Y2Te2P3N3 [P21/c], Se on P's site | ML-HSE (remark: further charges may be stable) | (0/+) thermodynamic transition level below the conduction band edge 0.4 eV
SnO2 [P42/mnm], interstitial Li | ML-HSE (remark: further charges may be stable) | (0/+) thermodynamic transition level below the conduction band edge 0.0 eV
rhombohedral ordered InAs<sub>0.5</sub>P<sub>0.5</sub> [R3m], H<sub>i</sub> | ML-HSE (remark: further charges may be stable) | (0/+) thermodynamic transition level below the conduction band edge 0.0 eV
monoclinic SrSbP [C2], V<sub>P</sub> | ML-DD-RSH-CAM (remark: further charges may be stable) | (0/+) thermodynamic transition level below the conduction band edge 0.3 eV
scheelite-type zirconium germanate, Nb<sub>Zr</sub> | ML-HSE (remark: further charges may be stable) | (0/+) thermodynamic transition level below the conduction band edge 2.5 eV
pyrite-type ruthenium ditelluride, Nd<sub>Te</sub> | ML-HSE (remark: further charges may be stable; 4f levels left out) | (0/+) thermodynamic transition level below the conduction band edge 0.3 eV
rhombohedral InCdSbTe [R3m], H<sub>i</sub> | ML-HSE (remark: further charges may be stable) | (0/+) thermodynamic transition level below the conduction band edge 0.0 eV
monoclinic Ti<sub>2</sub>PbO<sub>6</sub> [C2/m], vanadium at the titanium position | ML-r2SCAN with HSE06 band edges (remark: further charges may be stable) | (0/+) thermodynamic transition level below the conduction band edge 0.5 eV
monoclinic ordered AgAlTe<sub>1.5</sub>S<sub>0.5</sub> [C2], Sr<sub>Ag</sub> | ML-HSE (remark: further charges may be stable) | (0/+) thermodynamic transition level below the conduction band edge 0.0 eV
MgCdGe2As4 [I-4], In on Cd's site | ML-r2SCAN+rVV10 with HSE06 band edges (remark: further charges may be stable) | (0/+) thermodynamic transition level below the conduction band edge 0.0 eV
trigonal Zn<sub>2</sub>Sr<sub>2</sub>O<sub>2</sub>SeS [P3m1], La<sub>Sr</sub> | ML-r2SCAN with HSE06 band edges (remark: further charges may be stable) | (0/+) thermodynamic transition level below the conduction band edge 0.0 eV
orthorhombic AgCaSb [Pnma], Y<sub>Ca</sub> | ML-DD-RSH-CAM (remark: further charges may be stable) | (0/+) thermodynamic transition level below the conduction band edge 0.0 eV
monoclinic gadolinium pyrosilicate (Gd<sub>2</sub>Si<sub>2</sub>O<sub>7</sub>) [P2<sub>1</sub>/c], Zr<sub>Gd</sub> | ML-r2SCAN with HSE06 band edges (remark: further charges may be stable) | (0/+) thermodynamic transition level below the conduction band edge 1.6 eV
monoclinic ordered CuInSe<sub>1.5</sub>S<sub>0.5</sub> [C2], F<sub>Se</sub> | ML-HSE (remark: further charges may be stable) | (0/+) thermodynamic transition level below the conduction band edge 0.0 eV
cubic indium arsenide (InAs) [F-43m], Zr<sub>In</sub> | ML-r2SCAN+rVV10 with HSE06 band edges (remark: further charges may be stable) | (0/+) thermodynamic transition level below the conduction band edge 0.0 eV
rhombohedral iridium trifluoride (IrF<sub>3</sub>) [R-3c], Cu<sub>i</sub> | ML-HSE (remark: further charges may be stable) | (0/+) thermodynamic transition level below the conduction band edge 1.1 eV
tetragonal AgAsSe<sub>2</sub> [I-42d], C<sub>As</sub> | ML-DD-RSH-CAM (remark: further charges may be stable) | (0/+) thermodynamic transition level below the conduction band edge 1.1 eV
ZnSiAs2 [I-42d], Al on Zn's site | ML-r2SCAN with HSE06 band edges (remark: further charges may be stable) | (0/+) thermodynamic transition level below the conduction band edge 0.0 eV
trigonal CaSr<sub>2</sub>O<sub>3</sub> [P-3m1], N<sub>O</sub> | ML-r2SCAN with HSE06 band edges (remark: further charges may be stable) | (0/+) thermodynamic transition level below the conduction band edge 3.7 eV
monoclinic In<sub>2</sub>Sr<sub>3</sub>As<sub>4</sub> [C2/c], Sn<sub>In</sub> | ML-HSE (remark: further charges may be stable) | (0/+) thermodynamic transition level below the conduction band edge 0.2 eV
orthorhombic FeRbO<sub>3</sub> [Pnma], Cl<sub>O</sub> | ML-HSE (remark: further charges may be stable) | (0/+) thermodynamic transition level below the conduction band edge 1.5 eV
monoclinic ScLaSe<sub>3</sub> [C2/m], Zr<sub>Sc</sub> | ML-r2SCAN+rVV10 with HSE06 band edges (remark: further charges may be stable) | (0/+) thermodynamic transition level below the conduction band edge 0.0 eV
orthorhombic MgBa<sub>4</sub>Si<sub>2</sub>P<sub>6</sub> [Fddd], Nd<sub>Ba</sub> | ML-HSE (remark: further charges may be stable; 4f levels left out) | (0/+) thermodynamic transition level below the conduction band edge 0.0 eV
monoclinic Ga<sub>2</sub>MgBa<sub>2</sub>P<sub>4</sub> [C2/m], Rh<sub>Mg</sub> | ML-HSE (remark: further charges may be stable) | (0/+) thermodynamic transition level below the conduction band edge 0.5 eV